# Predictions of a model fitted to DFT for known or invented materials

Task: estimate the ML-r2SCAN+rVV10 result for NaSmS2 (R-3m) (at 300 K).
Answer: median free path (heat carriers) 19.7 nm

Q: What does ML-r2SCAN+rVV10 give for monoclinic Ag₂Ga₂TeS₃ (C2) (T = 300 K)?
A: The median free path (heat carriers) is 6.1 nm.

Q: What does ML-r2SCAN+rVV10 give for hexagonal YCl₃ (P6₃/m) (T = 300 K)?
A: The median free path (heat carriers) is 15.4 nm.

Task: estimate the ML-r2SCAN result for triclinic Cd₃Ga₃Sb₅At₂S₅ (P1̄) (T = 300 K).
Answer: median free path (heat carriers) 39 nm

Task: estimate the ML-r2SCAN result for triclinic Ba(AsBr₆)Br (P1̄) (T = 300 K).
Answer: median free path (heat carriers) 4.2 nm

Q: What does ML-r2SCAN give for monoclinic Cu₂DyAlSe₂S₂ (C2) (T = 300 K)?
A: The median free path (heat carriers) is 49 nm.

Task: estimate the ML-r2SCAN+rVV10 result for orthorhombic RbTmZnSe₃ (Cmcm) (T = 300 K).
Answer: median free path (heat carriers) 15.2 nm

Task: estimate the ML-r2SCAN result for Nd₂Ti₂O₇ pyrochlore (T = 300 K).
Answer: median free path (heat carriers) 3.7 nm

Q: What does ML-r2SCAN give for Tl2GaSbS4 (Pmn21) (at 300 K)?
A: The median free path (heat carriers) is 8.2 nm.

Task: estimate the ML-r2SCAN result for cubic Ca₃Cd₆HgSb₂S₄ (P2₁3) (T = 300 K).
Answer: median free path (heat carriers) 24.1 nm

Task: estimate the ML-r2SCAN result for monoclinic BaBe(VO₄)F (Cc) (T = 300 K).
Answer: median free path (heat carriers) 10.9 nm

Task: estimate the ML-r2SCAN+U result for rhombohedral La₂HoAlO₆ (R3̄) (T = 300 K).
Answer: median free path (heat carriers) 2.62 nm

Task: estimate the ML-r2SCAN+U result for NaFeVO4 (Pnma) (at 300 K).
Answer: median free path (heat carriers) 13.3 nm

Task: estimate the ML-r2SCAN+rVV10 result for triclinic AuSi₂O₅ (P1̄) (T = 300 K).
Answer: median free path (heat carriers) 13.4 nm

Task: estimate the ML-r2SCAN result for CaZn2(VO4)2 (P-1) (at 300 K).
Answer: median free path (heat carriers) 16.5 nm

Task: estimate the ML-r2SCAN+rVV10 result for orthorhombic Sr₂CaP₂ (Ibam) (T = 300 K).
Answer: median free path (heat carriers) 11.4 nm